Machine-learning estimates, not calculations

compound  symmetry  system  method  remark  result
zinc(II) sulfide  #216  Li interstitial migration, zinc-blende, singly positive  estimated DFT-r2SCAN  -  migration barrier 0.58 eV
ZrSiO4  I41/amd  Ta migration by the interstitial mechanism, zircon-type, charge +3  ML-predicted DFT-r2SCAN  -  migration barrier 0.59 eV
hafnium orthosilicate  #141  defect pair of As replacing Hf and Na replacing Si  surrogate DFT-HSE06  -  binding energy (positive if they attract) (Fermi level at the valence band's top) 0.56 eV
alpha-Al2O3  R-3c  Si on Al's site next to Si on Al's site  ML-estimated DFT-HSE06  -  binding energy (positive if they attract) (Si_Al(-1) + Si_Al(+1) → Si_Al–Si_Al(0)) 1.1 eV
wurtzite AlN  P63mc  Ca on Al's site next to interstitial N  surrogate DFT-HSE06  -  binding energy (positive if they attract) (Ca_Al(0) + N_i(+2) → Ca_Al–N_i(+2)) 1.77 eV
β-trisilicon tetranitride  -  defect pair of Be replacing Si and Li replacing Si  surrogate DFT-HSE06  shallow levels aren't counted  transition level above valence band (-4/-5) 3.7 eV
low quartz (silicon dioxide)  -  defect pair of Ba replacing Si and Be replacing Si  estimated DFT-HSE06  shallow levels aren't counted  transition level above valence band (0/-1) 2.79 eV
monoclinic HfO2  P21/c  I on O's site next to W on Hf's site  ML-estimated DFT-HSE06  -  binding energy (positive if they attract) (Fermi level at the conduction band's bottom) 1.7 eV
α-quartz germanium oxide  -  defect pair of Li replacing Ge and Mo replacing Ge  ML-DFT-HSE06  shallow levels aren't counted  transition level above valence band (0/-1) 2.56 eV
bixbyite indium sesquioxide  #206  defect pair of K replacing In and interstitial Fe  estimated DFT-HSE06  -  binding energy (positive if they attract) (Fermi level at mid-gap) 2.33 eV
zincblende gallium(III) arsenide  -  defect pair of Cu replacing Ga and interstitial Cl  ML-predicted DFT-HSE06  shallow levels aren't counted  transition level above valence band (+1/0) 0.03 eV
zincblende indium(III) phosphide  #216  defect pair of As replacing In and Ca replacing In  ML-DFT-HSE06  shallow levels aren't counted  transition level above valence band (+1/0) 0.88 eV
BN  F-43m  Na on B's site next to interstitial K  ML-predicted DFT-HSE06  -  binding energy (positive if they attract) (Na_B(0) + K_i(+1) → Na_B–K_i(+1)) 1.22 eV
BAs  F-43m  vanadium migration by the interstitial mechanism, zinc-blende, charge +2  surrogate DFT-r2SCAN  -  migration barrier 2.78 eV
zincite (zinc(II) oxide)  -  defect pair of Li replacing Zn and Ta replacing Zn  ML-estimated DFT-HSE06  -  binding energy (positive if they attract) (Li_Zn(-1) + Ta_Zn(+3) → Li_Zn–Ta_Zn(+2)) 1.52 eV
titanium disilicide  #70  vacancy-mediated As diffusion on the Ti sublattice, C54  ML-DFT-r2SCAN  -  migration barrier 3.71 eV